# ML estimates for possibly hypothetical materials

Task: estimate the ML-r²SCAN result for BaMg2Al2N4 (Cm, monoclinic).
Answer: CBM effective mass 0.7 mₑ